## amorphous Hf0.62Na0.38O1.43
ML-r²SCAN results
remark: a learned potential made the glass
εs: 15

## WV (210) surface (space group Pm-3m)
ML-r²SCAN results
γ_surf: 3.5 J/m²

## In14Cd3Li14Te22S9 (space group P-1)
ML-r²SCAN+rVV10 results
CBM effective mass: 0.3 m_0

## SnZnBaSe4 (space group Ama2)
ML-r²SCAN+rVV10 results
hole effective mass mp*: 1.0 m_0